Surrogate-model predictions

compound  method  remark  work of separation [J/m²]
magnesium antimonate (001) on top of gallium fluoride (10-14)  estimated r²SCAN+rVV10  -  1.81
YCu5 (10-10) on top of trititanium aluminide (0001)  estimated r²SCAN+rVV10  -  3.3
iridium oxide (110) on top of silver (110)  estimated r²SCAN+rVV10  -  1.78
P42/mnm MoO2(001) on P63/mmc BaNiO3(11-20)  estimated r²SCAN+rVV10  this method failed a lab check: work of separation  2
cubic carbon (111) on top of copper(I) chloride (111)A  estimated r²SCAN+rVV10  -  1.05
Gd2BiO2 (101) on top of palladium monogermanide (011)  estimated r²SCAN+rVV10  -  1.15
Hf3AlN (001) on top of Ga2AsP (100) [zincblende (110)]  estimated r²SCAN+rVV10  this method failed a lab check: work of separation  2.05
Pnma NiGe(101) on C2/m TiO(201)  estimated r²SCAN+rVV10  -  2.43
platinum (100) on top of tantalum dioxide (110)  estimated r²SCAN+rVV10  -  2.36
Pm-3m NbO(100) on Pm-3m Ti3InN(111)  estimated r²SCAN+rVV10  -  3.74
SrGeTeO6 (11-22) on top of GST124 (0001)  estimated r²SCAN+rVV10  -  0.32
Pnnm PtGe2(010) on R3m BaTiO3(11-20)  estimated r²SCAN+rVV10  this method failed a lab check: work of separation  1.11
diplatinum silicide (101) on top of Nb3Pt (100)  estimated r²SCAN+rVV10  -  3.77
barium (110) on an α-cristobalite-structured silica (001) substrate  estimated r²SCAN+rVV10  this method failed a lab check: a work of adhesion's change between two substrates  2.75
LuMg (110) on top of LaCu2 (0001)  estimated r²SCAN+rVV10  -  2.8
C2/c Ta2O5(100) on P-3m1 CaCd2Sb2(0001)  estimated r²SCAN+rVV10  -  0.47
TaNi3 (010) on top of Ba5Sb4 (201)  estimated r²SCAN+rVV10  this method failed a lab check: work of separation  2.38
Pm-3m TiRe(110) on P3221 SiO2(10-10)  estimated r²SCAN+rVV10  this method failed a lab check: work of separation  3.42
actinium dihydride (110) on top of vanadium diboride (10-12)  estimated r²SCAN+rVV10  -  1.9
R-3m KLaO2(10-14) on Fm-3m LaN(100)  estimated r²SCAN+rVV10  -  1.44
Hf5Si3 (0001) on top of aluminum (110)  estimated r²SCAN+rVV10  -  3.39
tin (100) on a MgB-ended magnesium diboride (10−14) substrate  estimated r²SCAN+rVV10  this method has passed no lab check, and failed one on pairs that react  1.52
molybdenum monocarbide (10-10) on top of BaPdS2 (010)  estimated r²SCAN+rVV10  this method failed a lab check: work of separation  1.01
Fm-3m Ni(111) on C2/m Lu2Si2O7(110)  estimated r²SCAN+rVV10  this method failed a lab check: work of separation  1.11
LiGa (111) on top of Co2MnSn (111)  estimated r²SCAN+rVV10  -  2.82
Pnma Na2S5(110) on F-43m SiGe(110)  estimated r²SCAN+rVV10  -  1.09
iron trigallide (101) on top of sodium tetrafluoroaluminate (010)  estimated r²SCAN+rVV10  -  0.33
zinc indium telluride (100) on top of TiPtGe (100)  estimated r²SCAN+rVV10  -  1.43
YPt3 (100) on top of Cu15Si4 (100)  estimated r²SCAN+rVV10  -  4.05
Ti5Al2C3 (0001) on top of platinum tetrafluoride (100)  estimated r²SCAN+rVV10  this method failed a lab check: work of separation  6.26
ditungsten carbide (101) on top of thulium (0001)  estimated r²SCAN+rVV10  -  4.27
niobium (110) on top of titanium disilicide (001) (Cmcm)  estimated r²SCAN+rVV10  -  4.32